Estimates, from a fitted model

# ML-estimated bandgap [electronvolts]; ML-estimated Debye temperature [K]; ML-estimated Hill shear modulus [GPa]; ML-estimated compression modulus [gigapascals]; ML-estimated Young's modulus [GPa]
Ba3Se3ClO8 | 4.49, 250, 22.1, 44, 57
Si0.88Ge0.12 | 1.03, 550, 61, 90, 150
Dy0.3Gd0.7Te13 | 0.37, 150, 14.9, 28, 38
Na2.82Li0.18MoO4F | 4.70, 360, 22.0, 41, 55
Tb0.44Gd0.56Cu3Te3 | 0.43, 210, 25.9, 56, 66
Rb2InGaSe3.92S0.08 | 2.49, 170, 11.7, 22, 30
BaSbNi0.99Co0.01O4Cl | 2.75, 310, 33.0, 63, 80
Na0.2K0.8Ag2PS4 | 2.91, 220, 14.6, 42, 38
In8S3.21Te11.79 | 1.14, 160, 13.1, 25, 33
Sn0.96Ge0.04B2O3F2 | 5.12, 450, 48.6, 63, 110
Sc4Ge2S3O7 [No. 141] | 3.13, 470, 54, 130, 140
SrO3 | 3.74, 370, 32.5, 70, 80
Tm(RbS)3 | 3.19, 190, 11.2, 26, 30
Li6Mg2Si10Ni3O28 | 5.12, 690, 63, 110, 160
Te0.45WSe1.55 | 1.45, 210, 34.1, 49, 80
Cs2AgBiI0.62Br5.38 [No. 225] | 2.21, 130, 8.7, 23, 23
In1.45Sn0.55O3 | 2.80, 400, 62, 170, 160
FeAgGe2S6 | 1.67, 250, 18.4, 37, 48
Ca3Si0.9Ge0.1O | 0.83, 460, 45.0, 67, 100
Cs3As0.1Sb1.9Br9 | 2.46, 130, 7.3, 13, 18
SrYCu0.9Pd0.1I3 | 1.29, 160, 12.3, 26, 32
Sn0.98Co0.02O2 | 3.74, 550, 100, 210, 260
IrSb3O3 | 1.40, 270, 44.6, 90, 110
Bi1.97Sb0.03O3 [P31c] | 2.71, 230, 29.8, 47, 73
Sr2Zn5SnSb4P2 | 0.30, 240, 25.8, 52, 65
Ba3Ta1.96Nb0.04ZnO9 [No. 164] | 4.26, 350, 70, 140, 180
Al1.94Ga0.06O3 | 8.43, 980, 150, 240, 390
B2Te0.03Se2.97 | 2.18, 210, 12.9, 20, 32
TlGd0.9Tb0.1S2 | 2.16, 200, 25.3, 47, 63
Sc2ZnTe4 spinel | 0.63, 210, 21.7, 51, 56
TlIn0.7Bi0.3S2 | 1.58, 180, 18.8, 39, 47
Ta3SeCl7 | 1.32, 200, 19.0, 35, 49